Machine-learning estimates for materials that may not exist (not first-principles results).

With ML-DFT-r2SCAN, we obtain for ScZr4 [I4/mcm] an absorptive part of the interband relative permittivity at 0.75 eV of 56.